ML-r2SCAN+rVV10 with HSE06 band edges predicts that ML MoTe₂/graphite (remark: this method failed a lab check) has an electron barrier of 0.85 eV.
ML-r2SCAN+rVV10 with HSE06 band edges gives ML SnSe₂/Sn(100) (remark: this method failed a lab check) an electron barrier of 0.06 eV.
ML-r2SCAN+rVV10 with HSE06 band edges gives ML MoS₂/Nb(100) (remark: this method failed a lab check) an electron barrier of 0.85 eV.
ML-r2SCAN+rVV10 with HSE06 band edges gives ML HfSe₂/Nb₂CS₂ (remark: this method failed a lab check) an electron barrier of 0.88 eV.